In place of calculations or measurements, all entries below give a machine-learned model's estimate of what the named method would yield. Some random noise has been added.

Here the pair dissociation energy (energy needed to split the neutral pair into isolated neutral defects) for the W_i defect and one O atom in place of a host Si atom on neighbouring sites in SiGe, ordered as zinc blende (the real alloy is random) is given by surrogate HSE06 as about 1.75 eV.
According to surrogate HSE06, the interstitial trapping energy for a cluster of two Al substituted next to a vacancy in Si (Fd-3m) after capturing the Al interstitial (remark: all defects neutral) equals 3.8 eV.
This section concerns the 1NN complex of the Ta_Ge substitutional defect with Be on the Ge sublattice in SiGe, ordered as zinc blende (the real alloy is random), whose association energy (energy released on pairing, with all species neutral) in surrogate HSE06 is 1.1 eV.
The surrogate HSE06 result for the pair binding energy of the nearest-neighbour configuration of the Sn_Ge substitutional defect and C at an interstitial site in SiGe, ordered as zinc blende (the real alloy is random) (remark: all defects neutral) is 0.2 eV.
Surrogate HSE06 puts the binding energy (separated minus paired, all defects neutral) for substitutional Ti next to Be substituting for Si in Si (Fd-3m) at 1.01 eV.
Using surrogate HSE06, we find that the association energy (energy released on pairing, with all species neutral) for the Sc_Ge substitutional defect immediately neighbouring one Li atom in an interstitial position in SiGe, ordered as zinc blende (the real alloy is random) is 1.3 eV.
For the vacancy-dopant cluster CAs3V in germanium (remark: all defects neutral), the overall binding energy at the surrogate HSE06 level of theory is 5.20 eV.
For reference, the surrogate HSE06 pair binding energy (energy of the isolated neutral defects minus that of the neutral pair) for SiGe, ordered as zinc blende (the real alloy is random) containing Bi at a site normally held by Si and one Zr atom in an interstitial position as nearest neighbours is about 0.0 eV.
Question: For Sc at an interstitial site next to the Ru_Si substitutional defect in SiGe, ordered as zinc blende (the real alloy is random), what is the binding energy (cost of moving the two defects far apart, all species neutral) in surrogate HSE06? Answer: 1.8 eV.
Here the trapping energy (energy released when the neutral cluster binds one more neutral interstitial) for a single Au interstitial bound to the dopant-decorated vacancy Mg4V in silicon is given by surrogate HSE06 as 4.4 eV.
Surrogate HSE06 puts the trap binding energy (last interstitial only, all species neutral, positive if trapped) for an interstitial Zn atom attached to the dopant-decorated vacancy SiV in Ge at 5.4 eV.
Based on surrogate HSE06, the vacancy-dopant cluster binding energy (amount by which the neutral cluster lies below all its isolated neutral parts) for a dopant-vacancy complex of composition SB2V in germanium is estimated at 2.6 eV.
The predicted complex binding energy (sum of the two neutral formation energies minus that of the neutral pair) for the first-neighbour pair formed by a single Co atom replacing Ge and one W atom in place of a host Ge atom in SiGe, ordered as zinc blende (the real alloy is random), using surrogate HSE06, is 0.6 eV.
The entry for SiGe containing Ag at a site normally held by Ge and the Zn interstitial as nearest neighbours (remark: all defects neutral) records the surrogate HSE06 defect-defect binding energy as 1.7 eV.
